Machine-learning estimates, not calculations

Formula & System & Functional & Remark & Thermodynamic +1/0 level above the valence band [eV] \\
\hline
m-HfO2 & nearest-neighbor pair of strontium substituting for hafnium and a Cd_Hf substitution & surrogate HSE06 & shallow levels aren't counted & 0.39 \\